# Surrogate-model predictions (not simulated directly)

formula, symmetry, case, method, remark, result
BL TcSeS, -, -, ML-r2SCAN+rVV10, this method failed a lab check, work of separation 0.33 J/m²
Sr3BiGaO6, #14, for T = 300 K, ML-r²SCAN, -, isotopically pure lattice thermal conductivity 2.7 W/(m K)
C14H24LiB, #2, -, ML-r2SCAN+rVV10, -, mean electron effective mass 5 electron masses
hexagonal Mo2GaC(0001) on orthorhombic ZnGeN2(010), -, -, ML-r2SCAN+rVV10, this method failed a lab check, work of separation 3.4 J/m²
KLiThS3, Cmcm, -, ML-r2SCAN+rVV10, -, hole mass 2.2 m_e
AgGa4Al, #15, "Ga/Ag site exchange, charge: 0", ML-r²SCAN, -, energy to exchange two nearby atoms 0.1 eV
non-crystalline B27Co43Ni30, -, -, ML-r²SCAN, a learned potential made the glass, formation energy 0.0 eV/atom
Ti0.59Zr0.31La0.1O1.95 glass, -, -, ML-r2SCAN+rVV10, a learned potential made the glass, formation energy -3.5 eV/atom
Pd3Cu2, #139, (107) surface, ML-r²SCAN, -, work function 5.0 eV
RhSn2 contact on β-Ga2O3(-201), -, -, ML-r2SCAN with HSE06 band edges, this method failed a lab check, electron barrier 0.6 eV
film of Pt(111) on RuB2(110), -, -, ML-r2SCAN+rVV10, this method failed a lab check, work of separation 4.2 J/m²
Al0.41Si0.24La0.23Ca0.12OxNy glass (N/(N+O) = 0.21), -, -, ML-r²SCAN, a learned potential made the glass, static dielectric constant 13
Mn2RhSi, #216, "neutral Rh monovacancy (V_Rh), Rh-rich chemical potentials", ML-r²SCAN, -, formation energy 1.1 eV
film of Ni(111) on BaO-ended BaZrO3(001), -, -, ML-r2SCAN+rVV10 with HSE06 band edges, -, electron barrier 1.8 eV
Mn9Ga6B12Mo5H8, P3m1, -, ML-r²SCAN, -, formation energy -0.3 eV per atom
cubic Cs2PbCl6(111) deposited on rhombohedral BaTiO3(11-20), -, -, ML-r2SCAN+rVV10 with HSE06 band edges, -, valence offset (film less substrate) -1.4 eV
Rb2HgH4, #62, -, ML-r²SCAN, -, bulk modulus 14 GPa
RhAs3, #204, (100) surface, ML-r²SCAN, -, surface energy 1.2 J/m²
a-SnO2/MoSe2 monolayer insulator-semiconductor interface, -, -, ML-r2SCAN with hybrid band edges, a learned potential made the glass; this method failed a lab check, electron barrier -1.8 eV
Ga4Bi3Te, #121, -, ML-r²SCAN, -, predicted band gap 0.0 eV
Mn2CoAl2O2, #65, (101) surface, ML-r²SCAN, -, work function 4.0 eV
Mg2SiO4, #62, Mn dopant on a Mg site (Mn_Mg), ML-HSE06, further charges may be stable, transition level above valence band (+1/0) 2.2 eV
ordered W0.5Mo0.5S2, #38, "H at an interstitial site (H_i), optimal growth conditions for forming the defect", ML-r2SCAN+rVV10 with HSE06 band edges, further charges may be stable, formation energy with Fermi level in mid gap 2.1 eV
PdSn4 contact on ZnSe(001), -, -, ML-r²SCAN, -, interface energy 0.6 J/m²